Machine-learning estimates, not calculations

When Fm-3m LuS(100) on Fd-3m LuRh2(100) is calculated with ML-predicted r2SCAN+rVV10, the W_sep is 2.7 J/m².